Estimated by a model fitted to DFT

Cu3Au (100) [Pm-3m]/YF3 (010) [Pnma] interface by ML-predicted r²SCAN+rVV10 (remark: this method failed a lab check: work of separation) -> work of separation 0.4 J/m²
P63/mmc Nb2GaC(10-10) on I41/amd YVO4(100) by ML-predicted r²SCAN+rVV10 (remark: this method failed a lab check: work of separation) -> work of separation 0.8 J/m²
ZrTe5 (010) [Cmcm]/LaCu2 (10-11) [P6/mmm] interface by ML-predicted r²SCAN+rVV10 -> work of separation 1.5 J/m²
AgCl (100) [Fm-3m]/CuI (100) [F-43m] interface by ML-predicted r²SCAN+rVV10 -> work of separation 0.4 J/m²
YIr2 (100) [Fd-3m]/MgSiAs2 (101) [I-42d] interface by ML-predicted r²SCAN+rVV10 (remark: this method failed a lab check: work of separation) -> work of separation 2.5 J/m²
Ti3Al (0001) [P63/mmc]/HfO2 (210) [Pca21] interface by ML-predicted r²SCAN+rVV10 (remark: this method failed a lab check: work of separation) -> work of separation 2.2 J/m²
ThIr5 (0001) [P6/mmm]/Ta2C (0001) [P-3m1] interface by ML-predicted r²SCAN+rVV10 -> work of separation 6.7 J/m²
P63/mmc Re(0001) on P63/mmc Tm(10-10) by ML-predicted r²SCAN+rVV10 -> work of separation 3.7 J/m²
Cmce KO(010) on Pn-3m SiC2N4(100) by ML-predicted r²SCAN+rVV10 -> work of separation 0.8 J/m²
Ni2Si (101) (Co2Si structure) covered by CuZn (110) by ML-predicted r²SCAN+rVV10 (remark: this method has passed no lab check, and failed one on pairs that react) -> work of separation 3.1 J/m²
Ta2N (11-2-1) [P-31m]/PdCoO2 (0001) [R-3m] interface by ML-predicted r²SCAN+rVV10 -> work of separation 5.5 J/m²
P63/mmc Tc(0001) on P-6m2 MoP(10-11) by ML-predicted r²SCAN+rVV10 -> work of separation 4.5 J/m²
Fd-3m TiW(111) [bcc (111)] on F-43m AgI(111)A by ML-predicted r²SCAN+rVV10 (remark: this method failed a lab check: work of separation) -> work of separation 1.9 J/m²
BN (110) (zinc blende structure) covered by Sb (0001) by ML-predicted r²SCAN+rVV10 (remark: this method failed its lab check) -> work of separation 0.5 J/m²
TiSi2 (001) [Cmcm]/NbB2 (0001) [P6/mmm] interface by ML-predicted r²SCAN+rVV10 -> work of separation 4.6 J/m²
W (100) [Pm-3n]/TmTl (110) [Pm-3m] interface by ML-predicted r²SCAN+rVV10 -> work of separation 3.3 J/m²